Si-La-Ta-O glass (cation ratio Si:La:Ta = 50:46:4) by ML-HSE (remark: a learned potential made the glass) -> estimated band gap including tail states 5.67 eV
germanium-silicon-selenium-sulfur glass (31 at.% Ge, 13 at.% Si, 27 at.% Se and 29 at.% S) by ML-r2SCAN+D3 (remark: a learned potential made the glass) -> estimated band gap excluding tail states 1.89 eV